Estimates for ideal, clean interfaces

ML-estimated r²SCAN+rVV10 run on tetragonal BaSrTi2O6(100) [perovskite (110)]/orthorhombic perovskite LaCrO3(100) stack finished: ideal work of separation (W_sep) = 3.05 J m-2
ML-estimated r²SCAN+rVV10 run on cubic TiN(100)/SiC(100) (F-43m) stack (remark: this method failed a lab check: work of separation) finished: ideal work of separation (W_sep) = 3.03 J m-2
ML-estimated r²SCAN+rVV10 run on orthorhombic VB(010)/cubic PbSe(110) stack (remark: this method failed a lab check: work of separation) finished: ideal work of separation (W_sep) = 2.09 J m-2
ML-estimated r²SCAN+rVV10 run on FeSi-type PdGa(110)/orthorhombic Al2TiO5(010) stack (remark: this method failed a lab check: work of separation) finished: ideal work of separation (W_sep) = 0.87 J m-2
ML-estimated r²SCAN+rVV10 run on R-3m Sb(01-15) on Im-3m Na(110) finished: ideal work of separation (W_sep) = 1 J m-2
ML-estimated r²SCAN+rVV10 run on orthorhombic YGe3(021)/cubic AgBr(110) stack (remark: this method failed a lab check: work of separation) finished: ideal work of separation (W_sep) = 1.17 J m-2
ML-estimated r²SCAN+rVV10 run on cubic CoAl(110)/cubic HfPdSn(110) stack (remark: this method failed a lab check: work of separation) finished: ideal work of separation (W_sep) = 3.22 J m-2
ML-estimated r²SCAN+rVV10 run on Mn5Si3-type Ti5Si3(10-11)/orthorhombic IrGe(011) stack finished: ideal work of separation (W_sep) = 3.66 J m-2
ML-estimated r²SCAN+rVV10 run on Pm-3m NiAl(110) on P63/mmc MgMoN2(0001) (remark: this method failed a lab check: work of separation) finished: ideal work of separation (W_sep) = 2 J m-2
ML-estimated r²SCAN+rVV10 run on hexagonal YB2(10-11)/monoclinic MoO2(010) stack finished: ideal work of separation (W_sep) = 2.35 J m-2
ML-estimated r²SCAN+rVV10 run on fcc Cu(110)/hexagonal MgTe(11-20) stack (remark: this method failed a lab check: work of separation) finished: ideal work of separation (W_sep) = 1.21 J m-2
ML-estimated r²SCAN+rVV10 run on cubic TiW(110) [bcc (110)]/tetragonal NbPd3(101) stack finished: ideal work of separation (W_sep) = 4.41 J m-2
ML-estimated r²SCAN+rVV10 run on CsCl-type PrMg(100)/hexagonal LaZn5(10-10) stack finished: ideal work of separation (W_sep) = 2.34 J m-2
ML-estimated r²SCAN+rVV10 run on W5Si3-type V5Si3(101)/orthorhombic Mo2C(111) stack finished: ideal work of separation (W_sep) = 4.96 J m-2
ML-estimated r²SCAN+rVV10 run on D03 LaMg3(111)/monoclinic La2Si2O7(001) stack (remark: this method failed a lab check: work of separation) finished: ideal work of separation (W_sep) = 1.61 J m-2
ML-estimated r²SCAN+rVV10 run on Sb(0001) on top of NbO(110) (remark: this method has passed no lab check, and failed one on pairs that react) finished: separation work = 1.8 J m-2
ML-estimated r²SCAN+rVV10 run on tetragonal Mo5Si3(101)/hexagonal YGa2(10-11) stack finished: ideal work of separation (W_sep) = 2.9 J m-2
ML-estimated r²SCAN+rVV10 run on In(101) on top of Ta2C(01−12) (remark: this method has passed no lab check, and failed one on pairs that react) finished: separation work = 2.76 J m-2
ML-estimated r²SCAN+rVV10 run on MoSi2-type OsAl2(001)/chalcopyrite CuInTe2(001) stack finished: ideal work of separation (W_sep) = 1.5 J m-2
ML-estimated r²SCAN+rVV10 run on B2 NdZn(110)/hexagonal V2AlC(0001) stack finished: ideal work of separation (W_sep) = 3.3 J m-2
ML-estimated r²SCAN+rVV10 run on B1 LaBi(100)/hexagonal Zr5Ge3(10-10) stack finished: ideal work of separation (W_sep) = 2.02 J m-2
ML-estimated r²SCAN+rVV10 run on Ni(001) on top of LaGaO3(120) (remark: this method failed a lab check: a work of adhesion's change between two substrates) finished: separation work = 1.81 J m-2
ML-estimated r²SCAN+rVV10 run on R-3m NaInSe2(10-14) on I4/mmm Sr3Ti2O7(001) finished: ideal work of separation (W_sep) = 0.45 J m-2
ML-estimated r²SCAN+rVV10 run on hexagonal SrAg5(0001)/cubic CoSi2(111) stack finished: ideal work of separation (W_sep) = 2.17 J m-2